Crystal	Symmetry	System	Theory	Remark	Result
monolayer BiOI on RuO2(110)	-	-	ML-r2SCAN+rVV10 with HSE06 band edges	this method failed a lab check	n-SBH 0.28 eV
Ce3Zr8Ti9Sn4O48	C2	-	ML-r²SCAN	-	high-frequency dielectric constant 5.56
1L Bi2Se3 on a RuAl(110) electrode	-	-	ML-r2SCAN+rVV10 with HSE06 band edges	this method failed a lab check	n-SBH -0.51 eV
PdAs2/Si(001), with Ag segregated at the interface	-	-	ML-r²SCAN	-	interface energy 0.83 J/m^2
FeBaCu	P-3m1	-	ML-r2SCAN, quasi-harmonic to first order	-	αV/3 at room temperature (r2SCAN) 16.3 10⁻⁶/K
Fe3Sb(NbO4)4	Pm	-	ML-r2SCAN+U	-	predicted band-gap energy 1.29 eV
tetragonal Al3CuBa	I4mm	(103)-oriented surface	ML-r²SCAN	-	E_surf 0.87 J/m^2
cubic FeSi(110) grown on rhombohedral B(01-12)	-	-	ML-r2SCAN+rVV10 with HSE06 band edges	-	hole barrier from FeSi into B -0.16 eV
monoclinic AgYSrSe3	P2_1/m	-	ML-r2SCAN+rVV10	-	isotopically pure average lattice thermal conductivity at room temperature (r2SCAN, BTE) 1.45 W/(m·K)
Rh(111) on a TiSi2(111) (C54 type) substrate	-	-	ML-r2SCAN+rVV10	this method failed a lab check	W_sep 4.63 J/m^2
cubic InGa7P8	F-43m	In-on-Ga antisite defect, in the growth that favours it most	ML-r2SCAN with HSE06 band edges	further charges may be stable	formation energy with the Fermi level at midgap 0.05 eV
Cu2Sb on Ge(110)	-	-	ML-r2SCAN with HSE06 band edges	this method failed a lab check	n-SBH 0.59 eV
monoclinic V3SmO9	C2/c	-	ML-r²SCAN	-	bulk modulus K 30.5 GPa
SrGaSn	P-6m2	(0001) surface	ML-r²SCAN	-	electron work function 2.38 eV
monoclinic InCd2LiSb4	Pc	In-on-Cd antisite defect, in the growth that favours it most	ML-r2SCAN+rVV10 with HSE06 band edges	further charges may be stable	formation energy with the Fermi level at midgap 0.27 eV
glassy SiTaAlOxNy (Si:Ta:Al = 78:16:6, O:N = 79:21)	-	-	ML-r²SCAN	a learned potential made the glass	energy of formation per atom -2.44 eV per atom